Output of a DFT surrogate

ML-r2SCAN+rVV10 predicts that CrAg$_{2}$Se$_{4}$ in bilayer form (remark: this method failed a lab check) has a work of separation of 0.347 J m⁻². ML-r2SCAN+rVV10 predicts that monolayer ZrS3 on NiTe2 has an ideal work of separation (unrelaxed) of 0.30 J m⁻². ML-HSE06 with spin–orbit coupling gives the SiGe (Ge fraction 0.25)/SiGe (Ge fraction 0.1875) heterojunction on a (001) Si substrate (remark: this method failed a lab check) a conduction band step from the first layer to the second layer of -0.02 eV. ML-r2SCAN predicts that LaYPd5Al2 (P4/mmm) has a ΔH$_{f}$ of -0.89 eV per atom. ML-r2SCAN gives GaMg$_{7}$Pt$_{4}$Ta$_{2}$Ti$_{4}$ (Cmmm, No. 65) an intraband plasma frequency of 2.73 eV. ML-r2SCAN+rVV10 gives Sr$_{3}$Ge$_{4}$O$_{10}$(OH)$_{2}$ in bilayer form (remark: this method failed a lab check) a work of separation of 0.374 J m⁻². ML-r2SCAN+rVV10 with HSE06 band edges gives trigonal Ni$_{2}$In$_{3}$(01-11) on top of cubic beryllium selenide (100) (remark: this method failed a lab check) an n-SBH of 1.90 eV. ML-r2SCAN+rVV10 with HSE06 band edges gives a X$_{1}$-La$_{2}$SiO$_{5}$(10-1)/tin selenide (100) (Pnma) heterostructure a valence band step from the substrate to the film of -2.84 eV. ML-r2SCAN predicts that Sr5HfCr2Co2Tc6 (P4/mmm) has an intraband plasma frequency of 2.57 eV. ML-r2SCAN+rVV10 gives amorphous Si$_{0.5}$Sb$_{0.27}$S$_{0.23}$ (remark: a learned potential made the glass) an energy of formation of -0.05 eV per atom. ML-r2SCAN gives crystalline Os$_{3}$Ir deposited on amorphous alumina, interfacial oxygen 2 nm⁻² (remark: a learned potential made the glass) a work of separation W$_{sep}$ without relaxation of 1.41 J m⁻². ML-HSE06 predicts that SrCrO4 (P-1) (remark: without LO-TO splitting) has a highest Γ-point phonon frequency of 1001 cm^-1.